Machine-learning estimates, not calculations

Pt(100)/TiSi$_2$(001) (Cmcm) interface; surrogate r2SCAN+rVV10; work of separation W$_{sep}$: 5.29 J m-2
V$_3$B$_2$(100)/InSb(100) interface; surrogate r2SCAN+rVV10 (remark: this method failed a lab check: work of separation); work of separation W$_{sep}$: 2.54 J m-2
P6/mmm NbAu2(10-11) on Cmc21 Si2N2O(010); surrogate r2SCAN+rVV10 (remark: this method failed a lab check: work of separation); work of separation W$_{sep}$: 2.19 J m-2
P-3m1 BaMg2Sb2(0001) on P63mc BeO(0001)B; surrogate r2SCAN+rVV10; work of separation W$_{sep}$: 1.07 J m-2